These calculated values have been blurred a little, so none is exact.

The table lists the approximate r2SCAN+rVV10 with HSE06 band edges ΔE_v (InAs relative to SrNb2O6) for the InAs(110) (F-43m)/SrNb2O6(010) (P21/c) interface as about 2.95 eV.
For reference, the approximate r2SCAN+rVV10 with HSE06 band edges ΔE_v (InF3 relative to Si2N2O) for the InF3(0001) (R-3c)/Si2N2O(010) (Cmc21) interface is -3.51 eV.
The predicted ΔE_v (SrHCl relative to RbHgF3) for P4/nmm SrHCl(001) on Pm-3m RbHgF3(100), using approximate r2SCAN+rVV10 with HSE06 band edges, is 1.51 eV.
Our approximate r2SCAN+rVV10 with HSE06 band edges estimate of the ΔE_v (AlSb relative to BN) for the AlSb(110) (F-43m)/BN(0001) (P63/mmc) interface is about 1.85 eV.
The ΔE_v (RbBr relative to CaMoO4) that approximate r2SCAN+rVV10 with HSE06 band edges assigns to the RbBr(100) (Fm-3m)/CaMoO4(001) (I41/a) interface is 0.99 eV.
We report the approximate r2SCAN+rVV10 with HSE06 band edges ΔE_v (PrN relative to CaAgAs) for Fm-3m PrN(100) on P-62m CaAgAs(10-10) (remark: 4f levels left out) as -1.01 eV.
The predicted ΔE_v (MgTi2O5 relative to Ca2Al2O5) for the MgTi2O5(001) (Cmcm)/Ca2Al2O5(010) (Ima2) interface, using approximate r2SCAN+rVV10 with HSE06 band edges, is -1.0 eV.
Estimated ΔE_v (Bi2O2Se relative to AgSbF6) for the Bi2O2Se(103) (I4/mmm)/AgSbF6(110) (Ia-3) interface (approximate r2SCAN+rVV10 with HSE06 band edges): about 1.04 eV.
Approximate r2SCAN+rVV10 with HSE06 band edges puts the ΔE_v (K2PtCl4 relative to HfZrO4) for P4/mmm K2PtCl4(001) on P21 HfZrO4(001) [ferroelectric hafnia (100)] at about 4.24 eV.
